Output of a DFT surrogate.

* BaSb (Cmcm, #63): ML-LDA shear modulus G 19 GPa
* β-Al1.25In0.25Ga0.5O3/β-Al0.75Sc0.5Ga0.75O3 interface, coherently strained to (001)-oriented β-Al0.5Ga1.5O3: an ML model of a dielectric-dependent hybrid + SOC (remark: this method failed a lab check) ΔEc (second layer relative to the first layer) 0.5 eV
* (001) Ti2Cu3 surface (P4/nmm, #129): ML-RPBE RPBE ΔE_ads(*H) -0.4 eV
* ZrPdIn3 (Cm, #8): ML-r2SCAN estimated VBM–CBM gap 0.0 eV
* Ba2YSbO6 (R-3, #148), oxygen vacancy, growth conditions most conducive to defect formation: ML-r²SCAN with HSE06 band edges (remark: further charges may be stable) formation energy ΔEf with the Fermi level at the center of the bandgap 1.6 eV
* amorphous 66.7B2O3·24.6SiO2·8.8Ga2O3: ML-r²SCAN+rVV10 (remark: a learned potential made the glass) formation energy relative to the pure elements -2.5 eV/atom
* (102) Ru2BiBa surface (I-42d, #122): ML-r2SCAN ΔE_ads(OH) at the r²SCAN level -1.4 eV
* NiPt2Se6 (C2/m, #12): ML-r2SCAN ΔHf -0.4 eV/atom
* CuBiS2 (P3121, #152): ML-r2SCAN clamped-ion permittivity ε∞ computed with the r2SCAN functional 14
* (001) La4PaGeTe3 surface (I4/mmm, #139): ML-RPBE RPBE ΔE_ads(*H) -0.1 eV
* SrPd2F8 (I422): ML-r2SCAN (remark: without LO-TO splitting) highest Γ-point phonon frequency 588 cm⁻¹
* CdTi2O5 (Cmce, #64): ML-r2SCAN clamped-ion permittivity ε∞ computed with the r2SCAN functional 4.9
* platinum silicide in contact with aluminum nitride (000-1): ML-r²SCAN with HSE06 band edges (remark: this method failed a lab check) n-type barrier height 2.3 eV
* BaLa2SiO3N2 (P4/mbm): ML-r²SCAN+rVV10 ΔHf -2.7 eV/atom
* ZnGa2Te4 (I4/m, #87), temperature: 300: ML-r²SCAN+rVV10 isotopically pure average lattice thermal conductivity at room temperature (r2SCAN, BTE) 5 W/m·K
* zinc selenide (110) covered by indium disilicate (010): ML-r²SCAN+rVV10 with HSE06 band edges ΔEv (film relative to the substrate) -2.6 eV
* ZnFeNi6 (Fm-3m): ML-r²SCAN, from the Fermi surface average plasma frequency 5.8 eV
* double perovskite Sr2YOsO6, neutral oxygen vacancy, O-rich conditions: ML-r2SCAN defect formation enthalpy ΔHf 5.1 eV
* (001) MnNi4Cu surface (P21/m, #11): ML-r2SCAN surface energy γ 2.1 J/m^2
* Sr2GaMoO6 (I4/m, #87): ML-PBEsol+U static dielectric constant ε0 30
* Ag3BrCl3 (P21/m, #11): ML-r²SCAN+rVV10 Drude plasma frequency 2.0 eV
* FeZr2S4 (Cm): ML-r2SCAN static dielectric constant ε0 29
* Tl2MnCl4F2 (I4/mmm, #139): ML-HSE06 estimated VBM–CBM gap 1.9 eV
* amorphous 79.8ZrO2·16.6SiO2·3.6Nb2O5: ML-r2SCAN (remark: a learned potential made the glass) total dielectric constant (electronic + ionic) 20